Neural-network predictions for real and hypothetical materials (not simulated directly):

Task: estimate the ML-HSE result for a Fe_Sn center in Mg12Sn2PbS18 [P-1] (remark: further charges may be stable).
Answer: (-/0) level relative to the valence band maximum 0.36 eV

Q: What does ML-r²SCAN with HSE06 band edges give for TaPd3 on β-Ga2O3(001) (remark: this method failed a lab check)?
A: The Schottky barrier height for electrons is 0.40 eV.

Q: What does ML-r²SCAN give for the (100) Ga2(NH2)F5 surface [C2]?
A: The surface energy per unit area is 0.55 J m⁻².

Task: estimate the ML-r²SCAN+rVV10 result for an AlTi4N3(0001)/Te4O9(0001) stack (remark: this method failed a lab check).
Answer: ideal work of separation (W_sep) 4.62 J m⁻²

Q: What does ML-r²SCAN+rVV10 give for Na3CeNp2S6 [P2]?
A: The CBM effective mass is 0.77 m_0.

Q: What does ML-r²SCAN+rVV10 give for a V_Se^{×} center in AmSc3Se6 [R3] (Se-rich)?
A: The defect formation enthalpy ΔHf is 2.64 eV.

Task: estimate the ML-r²SCAN result for amorphous SiO2/HfO2 with an oxide layer of 75% Na and 25% Yb (remark: a learned potential made the glass; this method failed a lab check; the HfO2 is largely crystalline).
Answer: Vth change -1.336 V

Task: estimate the ML-r²SCAN result for the MoZr–ZrO2 interface (remark: a learned potential made the glass).
Answer: unrelaxed work of separation 3.73 J m⁻²